the interface of gallium arsenide with Al0.9375In0.0625As, pseudomorphic on MgS0.8125Te0.1875(110) was studied in ML-HSE06 + SOC (remark: this method failed a lab check), where its conduction-band offset (In0.0625Al0.9375As minus GaAs) equals 0.49 eV.
the interface of Al0.4375In0.5625As with GaSb0.1875As0.8125, pseudomorphic on GaAs(001) was studied in ML-HSE06 + SOC (remark: this method failed a lab check), where its conduction-band offset (GaAs0.8125Sb0.1875 minus In0.5625Al0.4375As) equals -0.03 eV.
the interface of Al0.375In0.625As with indium phosphide, pseudomorphic on In0.25Al0.75As(001) was studied in ML-HSE06 + SOC (remark: this method failed a lab check), where its conduction-band offset (InP minus In0.625Al0.375As) equals -0.08 eV.
the interface of In0.25Al0.1875Ga0.5625As with In0.75Al0.125Ga0.125P, pseudomorphic on GaAs0.25P0.75(001) was studied in ML-HSE06 + SOC (remark: this method failed a lab check), where its conduction-band offset (In0.75Al0.125Ga0.125P minus In0.25Al0.1875Ga0.5625As) equals -0.03 eV.
Within ML-HSE06 + SOC, the interface of AlSb0.9375As0.0625 with Mg0.5Hg0.5Se, pseudomorphic on AlSb(001) (remark: this method failed a lab check) is found to have a conduction-band offset (Hg0.5Mg0.5Se minus AlAs0.0625Sb0.9375) of -1.24 eV.
Within ML-HSE06 + SOC, the interface of Ga0.5Al0.5Sb with Ga0.5625Al0.4375Sb, pseudomorphic on InP(001) (remark: this method failed a lab check) is found to have a conduction-band offset (Al0.4375Ga0.5625Sb minus Al0.5Ga0.5Sb) of -0.01 eV.
In0.1875Ga0.8125As0.75P0.25/Al0.9375Ga0.0625As on GaAs(110) was studied in ML-HSE06 + SOC (remark: this method failed a lab check), where its conduction-band offset (Al0.9375Ga0.0625As minus In0.1875Ga0.8125As0.75P0.25) equals 0.16 eV.
Within ML-HSE06 + SOC, Hg0.4375Cd0.5625Se0.8125Te0.1875/InAs0.25P0.75 on InP(001) (remark: this method failed a lab check) is found to have a conduction-band offset (InAs0.25P0.75 minus Hg0.4375Cd0.5625Se0.8125Te0.1875) of 0.55 eV.